# A fitted model's guesses

Calculations on CdLi2S2 (P21/c) with ML-HSE06 yield a predicted least direct gap of 3.24 eV.

Calculations on O2PtRb3 (Pnnm) with ML-HSE06 yield a predicted least direct gap of 1.92 eV.